I4/mcm Ta2Ni (110)/P6/mmm TaB2 (10-11) stack | ML-r2SCAN+rVV10 (remark: this method failed a lab check) | work of separation 4.64 J/m2
P6_3/mmc Ta3AlC2 (0001)/Fm-3m BaF2 (111) stack | ML-r2SCAN+rVV10 (remark: this method failed a lab check) | work of separation 0.87 J/m2
Cmc21 Ca3Ti2O7(110) on Cc Cu2SnS3(010) | ML-r2SCAN+rVV10 (remark: this method failed a lab check) | work of separation 1.10 J/m2
Fm-3m Ag (111)/F-43m AlAs (110) stack | ML-r2SCAN+rVV10 (remark: this method failed a lab check) | work of separation 1.10 J/m2
F-43m BeSe (110)/Im-3m W (111) stack | ML-r2SCAN+rVV10 (remark: this method failed a lab check) | work of separation 1.85 J/m2
Pmn2_1 Te2SO7 (010)/Fm-3m Al (111) stack | ML-r2SCAN+rVV10 (remark: this method failed a lab check) | work of separation 0.54 J/m2
I4_1md NbP (101)/P6_3mc GaN (10-10) stack | ML-r2SCAN+rVV10 (remark: this method failed a lab check) | work of separation 2.14 J/m2
C2/c LaNbO4 (22-1)/P4_2/mnm SnO2 (100) stack | ML-r2SCAN+rVV10 (remark: this method failed a lab check) | work of separation 1.58 J/m2
P6_3/mmc MnBi (10-10)/P6_3/mmc MnP (10-10) stack | ML-r2SCAN+rVV10 (remark: this method failed a lab check) | work of separation 1.39 J/m2
Cmcm Pd3Te2(110) on Fm-3m Ba2MgWO6(110) | ML-r2SCAN+rVV10 (remark: this method failed a lab check) | work of separation 0.78 J/m2
4H SiC (0001)B/F-43m GaSb (110) stack | ML-r2SCAN+rVV10 (remark: this method failed a lab check) | work of separation 2.06 J/m2
Amm2 KNbO3 (010)/Fm-3m TaN (100) stack | ML-r2SCAN+rVV10 (remark: this method failed a lab check) | work of separation 1.70 J/m2